Estimates, from a fitted model

Columns: ML-estimated thermal conductivity λ [W m⁻¹ K⁻¹]; ML-estimated formation enthalpy [eV/atom]; ML-estimated melting point T_m [K]; ML-estimated mean atomic volume [Å³ per atom]
NdO0.33F0.67BiS2, 1.37 -1.93 1440 22
zinc bromide (ZnBr), 3.25 -0.95 637 27
AlP0.2Sn0.8Te, 2.98 -0.40 1039 29
AgCo2O4P, 1.76 -1.56 1328 11.9
Ba3LaYPt3O12, 1.69 -2.30 1807 14.6
MgAg0.965Ni0.0045Pd0.0005Sb0.99 (I-4c2, No. 120), 1.41 -0.28 1072 22
AgLuO8W2, 1.93 -2.36 1430 12.6
rubidium aluminum arsenide (Rb3AlAs2), 0.89 -0.64 1005 35